Neither calculated nor measured, every value below is a machine-learned model's estimate of what the named method would find. Some random noise has been added.

Density functional theory with estimated HSE06 puts the total vacancy-dopant binding energy for a single NSbV defect in germanium (remark: all defects neutral) at 3.17 eV.
Estimated HSE06 predicts the binding energy (neutral pair relative to its separate neutral parts, positive if bound) for the Zr_Si substitutional defect with the Ba-on-Si substitution as its nearest neighbour in SiGe (F-43m) to be 0.78 eV.
As for a single Mn interstitial attached to a vacant site bordered by two B in substitutional positions in germanium, the attachment energy (one extra neutral interstitial joining a neutral cluster, positive if bound) with estimated HSE06 comes out at 4.18 eV.
In the case of an extra Ti atom between lattice sites trapped by the P4V complex in Ge (Fd-3m), the interstitial detachment energy (cost of moving the added interstitial far from the cluster, all species neutral) from estimated HSE06 is about 2.92 eV.
The estimated HSE06 pairing energy (isolated neutral defects minus neutral pair, positive if bound) for one Mn atom in an interstitial position directly beside substitutional Bi on the Ge site in SiGe (F-43m) is about 0.17 eV.
When substitutional P on the Si site with an interstitial Co atom as its nearest neighbour in SiGe (F-43m) (remark: all defects neutral) is treated with estimated HSE06, the binding energy is 0.79 eV.
If you need the pair binding energy (neutral charge states, negative if unbound) for the 1NN complex of C occupying one Ge site with Zn at a site normally held by Ge in Ge, estimated HSE06 gives about 0.4 eV.
Turning to the H_i defect attached to the vacancy-dopant cluster Si3V in germanium, the estimated HSE06 capture energy (drop in energy on adding one neutral interstitial to the neutral cluster) amounts to about 2.01 eV.
Estimated HSE06 puts the pairing energy (isolated neutral defects minus neutral pair, positive if bound) for substitutional Bi on the Si site immediately neighbouring interstitial Mn in Si at 0.2 eV.
In this work, the binding energy (neutral pair relative to its separate neutral parts, positive if bound) for the Br-on-Si substitution and a single Ga atom replacing Ge in adjacent positions in the SiGe (F-43m) lattice at the estimated HSE06 level is 2.0 eV.
Applied to the Sb4V complex in silicon with interstitial Au attached, estimated HSE06 gives the sequential binding energy (energy with which the preformed neutral cluster holds one further neutral interstitial) as 2.4 eV.
Based on estimated HSE06, the pairing energy (isolated neutral defects minus neutral pair, positive if bound) for In on the Si sublattice and a single Zn interstitial in adjacent positions in the SiGe lattice is estimated at 1.68 eV.
When a pair of adjacent defects in SiGe (F-43m) comprising Se substituting for Si and the Cu-on-Ge substitution is treated with estimated HSE06, the binding energy (neutral pair relative to its separate neutral parts, positive if bound) is 2.06 eV.
Checked the estimated HSE06 pairwise binding energy for interstitial Ti directly beside interstitial Nb in silicon (remark: all defects neutral) and got 1.1 eV.
Result for an interstitial B atom in the first coordination shell of Cu occupying one Ge site in germanium, estimated HSE06 level, pair binding strength (energy by which the neutral pair lies below its separate neutral constituents): 2.8 eV.
In estimated HSE06, the pair binding strength (energy by which the neutral pair lies below its separate neutral constituents) associated with the first-neighbour pair formed by As substituting for Si and Mn occupying one Ge site in SiGe, ordered as zinc blende (the real alloy is random) is 2.2 eV.
